Pd3Rh8O21 (#1) | ML-r2SCAN | imaginary dielectric function ε2 (interband only) at 1.5 eV 8.2
Y2TiGe2 (P4/mbm) | ML-r2SCAN | imaginary dielectric function ε2 (interband only) at 1.5 eV 17.9
Ni8InGa2 (#12) | ML-r2SCAN | imaginary dielectric function ε2 (interband only) at 1.5 eV 22.8
Hg2IrAl (Fmmm) | ML-r2SCAN | imaginary dielectric function ε2 (interband only) at 1.5 eV 19.7